# Surrogate-model predictions for materials that may not exist

compound & theory & remark & result \\
\hline
Mg$_2$La/CdTe(001) & ML-r²SCAN with HSE06 band edges & this method failed a lab check & n-type Schottky barrier height -0.1 eV \\
a-Si$_{0.35}$As$_{0.35}$Te$_{0.3}$ & ML-r²SCAN+rVV10 & a learned potential made the glass & Young's modulus 31 GPa \\